A fitted model's guesses for possibly hypothetical materials.

formula & space group & system & theory & remark & result \\
\hline
MoTe2 monolayer–a-Si0.6Mg0.4O1.6 interface & - & - & ML-r2SCAN with hybrid band edges & a learned potential made the glass; this method failed a lab check & conduction-band edge of Si0.6Mg0.4O1.6 above that of MoTe2 2.29 eV \\
Ni2P on InGaP2(110) & - & - & ML-r²SCAN & - & specific interface energy γi 0.87 J/m^2 \\
orthorhombic YCoSi3 & Cmmm & (221) surface plane & an ML model of the study of adsorption in HSE06+D4 (starting from r2SCAN's structures) & - & adsorption energy E_ads of H2O calculated using HSE06 with the D4 dispersion correction -1.08 eV \\
orthorhombic GeAsS & Pnna & O_S, optimal growth conditions for forming the defect & ML-r2SCAN+rVV10 with HSE06 band edges & further charges may be stable & formation energy with the Fermi level at midgap 0.67 eV \\
Mn8Co12ReTc3 & P3m1 & - & ML-r²SCAN & - & estimated band-gap energy 0.00 eV \\
HgGeF6 & P-1 & - & ML-r²SCAN & - & electronic contribution to the dielectric constant from r2SCAN 2.57 \\
amorphous Mg83Nb17 oxide & - & - & ML-r2SCAN+rVV10 & a learned potential made the glass & mass density (ρ) 3.58 g cm⁻³ \\
Ti(H) alloy at 600 K & - & - & ML-r²SCAN & - & grain boundary segregation free energy 0.01 eV \\
film of BaSe(100) on GaP(110) & - & - & ML-r2SCAN+rVV10 with HSE06 band edges & - & valence-band edge of BaSe above that of GaP -0.36 eV \\
rhombohedral MgHf4Te8 & R-3m & - & ML-r2SCAN+rVV10 & - & estimated band-gap energy 0.00 eV \\
monoclinic Ba5AlCuSn7Au3 & P2/m & - & ML-r²SCAN & - & formation energy per atom -0.64 eV atom⁻¹ \\
R-3 MnTiO3(10-14) on C2/m As2Te3(001), fit 2 & - & - & ML-r2SCAN+rVV10 with HSE06 band edges & - & valence-band edge of MnTiO3 above that of As2Te3 -1.50 eV \\
film of crystalline HfW on a-ZrO2 & - & - & ML-r²SCAN & a learned potential made the glass; this method failed a lab check & metal gate effective work function 3.62 eV \\
cubic MgCuRh2 & Pm-3m & - & ML-r²SCAN & - & estimated band-gap energy 0.00 eV \\
Ni(111)/ZrSe2 monolayer junction & - & - & ML-r2SCAN+rVV10 & - & unrelaxed work of adhesion 1.33 J/m^2 \\
Cu & P63/mmc & Cu migration by the interstitial mechanism, path: the easiest & ML-r2SCAN on a learned potential's paths & - & E_mig 0.04 eV \\